Estimated by a model fitted to DFT

ML-predicted r2SCAN+rVV10 run on Pm-3m ScPt (110)/Fm-3m Mg2Si (110) stack (remark: this method failed a lab check: work of separation) finished: W_sep = 2.34 J/m^2
ML-predicted r2SCAN+rVV10 run on C2/m Sr2Ru3O10 (10-1)/I-4 Cu2ZnSnSe4 (001) stack (remark: this method failed a lab check: work of separation) finished: W_sep = 1.12 J/m^2
ML-predicted r2SCAN+rVV10 run on Cmcm TaB(010) on P4mm BaTiO3(100) (remark: this method failed a lab check: work of separation) finished: W_sep = 3.29 J/m^2
ML-predicted r2SCAN+rVV10 run on P-3m1 Cs2PtC2 (10-10)/I41/amd TiO2 (112) stack finished: W_sep = 0.46 J/m^2
ML-predicted r2SCAN+rVV10 run on I4/mcm V5Si3(100) on F-43m InSb(100) (remark: this method failed a lab check: work of separation) finished: W_sep = 2.68 J/m^2
ML-predicted r2SCAN+rVV10 run on P21/m TiS3 (001)/R-3m B (11-20) stack finished: W_sep = 2.44 J/m^2
ML-predicted r2SCAN+rVV10 run on Pm-3m HoTl (111)/Pmc21 AlGaN2 (110) [wurtzite (10-10)] stack (remark: this method failed a lab check: work of separation) finished: W_sep = 2.2 J/m^2
ML-predicted r2SCAN+rVV10 run on Fm-3m LaS(100) on Pm-3m AuZn(100) finished: W_sep = 1.66 J/m^2